Pt alloyed with P (T = 850 K) | ML-r2SCAN meta-GGA | grain boundary segregation free energy: -1.4 eV
Rh alloyed with Sn (T = 800 K) | ML-r2SCAN meta-GGA | grain boundary segregation free energy: -0.5 eV
Pd alloyed with P (T = 600 K) | ML-r2SCAN meta-GGA | grain boundary segregation free energy: -1.3 eV
Cu alloyed with Y (T = 650 K) | ML-r2SCAN meta-GGA | grain boundary segregation free energy: -1.4 eV
Pd in Al at 400 K | ML-r2SCAN meta-GGA | grain boundary segregation free energy: -0.4 eV
Be in Ni at 600 K | ML-r2SCAN meta-GGA | grain boundary segregation free energy: -0.4 eV
F in Ir at 500 K | ML-r2SCAN meta-GGA | grain boundary segregation free energy: -1.6 eV
Li in Co at 400 K | ML-r2SCAN meta-GGA | grain boundary segregation free energy: -0.3 eV
Al alloyed with As (T = 850 K) | ML-r2SCAN meta-GGA | grain boundary segregation free energy: -0.5 eV
Al in Rh at 450 K | ML-r2SCAN meta-GGA | grain boundary segregation free energy: -0.2 eV
Ir alloyed with La (T = 750 K) | ML-r2SCAN meta-GGA | grain boundary segregation free energy: -2.2 eV
Mo alloyed with Cl (T = 650 K) | ML-r2SCAN meta-GGA | grain boundary segregation free energy: -2.2 eV
Mo alloyed with Sr (T = 900 K) | ML-r2SCAN meta-GGA | grain boundary segregation free energy: -2.2 eV
Ta alloyed with Bi (T = 550 K) | ML-r2SCAN meta-GGA | grain boundary segregation free energy: -0.7 eV
Zn solute in hcp Co at 600 K | ML-r2SCAN meta-GGA | grain boundary segregation free energy: -0.1 eV
Ag alloyed with Sn (T = 750 K) | ML-r2SCAN meta-GGA | grain boundary segregation free energy: -0.1 eV
Ru alloyed with La (T = 450 K) | ML-r2SCAN meta-GGA | grain boundary segregation free energy: -1.6 eV
N in Au at 800 K | ML-r2SCAN meta-GGA | grain boundary segregation free energy: -0.3 eV
Cu alloyed with Sb (T = 450 K) | ML-r2SCAN meta-GGA | grain boundary segregation free energy: -0.7 eV
Al alloyed with Sc (T = 800 K) | ML-r2SCAN meta-GGA | grain boundary segregation free energy: -0.4 eV
Al alloyed with Sn (T = 450 K) | ML-r2SCAN meta-GGA | grain boundary segregation free energy: -0.7 eV
Au alloyed with As (T = 750 K) | ML-r2SCAN meta-GGA | grain boundary segregation free energy: -0.4 eV
Cd in Rh at 400 K | ML-r2SCAN meta-GGA | grain boundary segregation free energy: -0.6 eV
W in Al at 550 K | ML-r2SCAN meta-GGA | grain boundary segregation free energy: -0.4 eV
Pt alloyed with Zr (T = 700 K) | ML-r2SCAN meta-GGA | grain boundary segregation free energy: -0.2 eV
Al alloyed with Cd (T = 400 K) | ML-r2SCAN meta-GGA | grain boundary segregation free energy: -0.4 eV
Al alloyed with Hg (T = 700 K) | ML-r2SCAN meta-GGA | grain boundary segregation free energy: -0.4 eV
O in Ni at 800 K | ML-r2SCAN meta-GGA | grain boundary segregation free energy: -1.3 eV
Rh alloyed with Ru (T = 800 K) | ML-r2SCAN meta-GGA | grain boundary segregation free energy: -0.1 eV
Ag alloyed with Ba (T = 800 K) | ML-r2SCAN meta-GGA | grain boundary segregation free energy: -1.3 eV
Mn in Ni at 450 K | ML-r2SCAN meta-GGA | grain boundary segregation free energy: -0.2 eV
Ta alloyed with Mg (T = 800 K) | ML-r2SCAN meta-GGA | grain boundary segregation free energy: -0.6 eV